# ML estimates for known or invented materials

crystal	space group	case	theory	remark	result
orthorhombic Be$_{3}$ZnSeO$_{3}$	No. 72	-	ML-r²SCAN+rVV10	without LO-TO splitting	highest Γ-point phonon frequency 900 cm⁻¹
orthorhombic La$_{2}$Rh$_{4}$Cu$_{3}$	No. 64	-	ML-r²SCAN	-	intraband plasma frequency 2.68 eV
cubic NbCoCuAl	No. 216	-	ML-r²SCAN	-	intraband plasma frequency 1.27 eV
monoclinic GeS$_{2}$	No. 14	substitutional aluminum on the germanium site	ML-r²SCAN+rVV10 with HSE06 band edges	further charges may be stable	acceptor level (0/−) above E$_{v}$ 0.95 eV
orthorhombic TiMnAu$_{2}$	No. 38	-	ML-r²SCAN, quasi-harmonic to first order	-	direction-averaged linear expansion coefficient α$_{L}$(300 K) computed with the r2SCAN functional 13.4 ppm/°C
tetragonal Ni$_{6}$ZnIn	No. 123	-	ML-r²SCAN	-	intraband plasma frequency 4.85 eV
tetragonal KInSe$_{2}$	No. 122	-	ML-HSE06+D3	-	predicted energy gap 2.32 eV
W2Au3	I4/mmm	-	ML-r²SCAN	-	predicted energy gap 0.00 eV